| compound | space group | system | functional | remark | result |
|---|---|---|---|---|---|
| K2P4S7 | C2/c | - | ML-r2SCAN + SOC | - | spin-splitting coefficient α for conduction electrons 0.0000 eV Å |
| Ba3Zr2SnN6 | C2/m | - | ML-r²SCAN | - | crystal binding energy relative to isolated atoms 5.17 eV/atom |
| Cr2USr3O9 | P-3m1 | - | ML-r2SCAN+U | - | Debye temperature TD 531 K |
| Li9MgZn2Se15 | Imm2 | - | ML-r2SCAN shifted to the HSE06 gap | - | estimated E_onset − Eg 0.345 eV |
| Ru9Co3Fe6Al2 | P4/mmm | - | ML-r²SCAN | - | solar absorptance αs (opaque) 36.2 % |
| ordered In0.75Sc0.25N | Cm | point defect Li_i, in the growth that favours it most | ML-r2SCAN with HSE06 band edges | further charges may be stable | ΔEf(q = 0) with the Fermi energy at the VBM 0.72 eV |
| In19Co6Pr2 | C2/m | - | ML-r²SCAN | - | reflectance at 650 nm 57.7 % |
| Ca-terminated CaZrO3(010) (orthorhombic perovskite type)/Rh(111) interface | - | - | ML-r2SCAN+rVV10 | this method failed a lab check | angle of contact 121 deg |